* Ta (110)/W-terminated WC (0001) stack: ML-r²SCAN+rVV10 (remark: this method failed a lab check) ideal work of separation (W$_{sep}$) 5.6 J m⁻²
* Ga (010)/Si$_{2}$N$_{2}$O (010) stack: ML-r²SCAN+rVV10 (remark: this method failed a lab check) ideal work of separation (W$_{sep}$) 1.7 J m⁻²
* Os (0001)/W$_{2}$C (101) stack: ML-r²SCAN+rVV10 (remark: this method failed a lab check) ideal work of separation (W$_{sep}$) 4.8 J m⁻²
* Cu$_{3}$Au (111)/Ni$_{2}$Si (210) stack: ML-r²SCAN+rVV10 (remark: this method failed a lab check) ideal work of separation (W$_{sep}$) 3.2 J m⁻²
* Sr(001) on YTaO4(−111) (M′-fergusonite structure): ML-r²SCAN+rVV10 (remark: this method failed a lab check) ideal work of separation (W$_{sep}$) 0.9 J m⁻²
* Re (0001)/PdSi (011) stack: ML-r²SCAN+rVV10 (remark: this method failed a lab check) ideal work of separation (W$_{sep}$) 3.6 J m⁻²
* Ru (0001)/4H-structured SiC (11$\bar{2}$0) stack: ML-r²SCAN+rVV10 (remark: this method failed a lab check) ideal work of separation (W$_{sep}$) 3.6 J m⁻²
* CuPd(110) on TaN-ended TaN(0001) (ε-TaN structure): ML-r²SCAN+rVV10 (remark: this method failed a lab check) ideal work of separation (W$_{sep}$) 2.4 J m⁻²